{"compound": "PdWZr", "space_group": "P4/nmm, #129", "method": "ML-DFT-r2SCAN", "remark": "probably metallic, and in good metals electrons carry most of the heat", "theoretical minimum κ_L [W/(m·K)]": 0.823}
{"compound": "CuSeS2O8", "space_group": "C2/m, #12", "method": "ML-r²SCAN+rVV10", "theoretical minimum κ_L [W/(m·K)]": 0.90}
{"compound": "KLa2Cd2TeS5", "space_group": "P-1", "method": "ML-r²SCAN+rVV10", "theoretical minimum κ_L [W/(m·K)]": 0.459}
{"compound": "Al3CuPd4Sr2", "space_group": "Amm2, #38", "method": "ML-DFT-r2SCAN", "remark": "probably metallic, and in good metals electrons carry most of the heat", "theoretical minimum κ_L [W/(m·K)]": 0.647}
{"compound": "B3Pd8W3Cl4", "space_group": "Cc, #9", "method": "ML-DFT-r2SCAN", "remark": "probably metallic, and in good metals electrons carry most of the heat", "theoretical minimum κ_L [W/(m·K)]": 0.534}
{"compound": "Al2Sc", "space_group": "Fd-3m, #227", "method": "ML-DFT-r2SCAN", "remark": "probably metallic, and in good metals electrons carry most of the heat", "theoretical minimum κ_L [W/(m·K)]": 1.49}
{"compound": "NiCoMgGe", "space_group": "F-43m, #216", "method": "ML-DFT-r2SCAN", "remark": "probably metallic, and in good metals electrons carry most of the heat", "theoretical minimum κ_L [W/(m·K)]": 1.28}
{"compound": "Au2Pd5Cr", "space_group": "I4/mmm, #139", "method": "ML-DFT-r2SCAN", "remark": "probably metallic, and in good metals electrons carry most of the heat", "theoretical minimum κ_L [W/(m·K)]": 0.728}
{"compound": "MnNiP2", "space_group": "P63/mmc, #194", "method": "ML-DFT-r2SCAN", "remark": "probably metallic, and in good metals electrons carry most of the heat", "theoretical minimum κ_L [W/(m·K)]": 1.51}
{"compound": "Rb3SnYCl8", "space_group": "Pmn21", "method": "ML-r²SCAN+rVV10", "theoretical minimum κ_L [W/(m·K)]": 0.356}
{"compound": "V2Fe2AsPd4Pt3", "space_group": "P4/mmm, #123", "method": "ML-DFT-r2SCAN", "remark": "probably metallic, and in good metals electrons carry most of the heat", "theoretical minimum κ_L [W/(m·K)]": 0.87}
{"compound": "BeZnSe2", "space_group": "I222, #23", "method": "ML-DFT-r2SCAN", "theoretical minimum κ_L [W/(m·K)]": 0.817}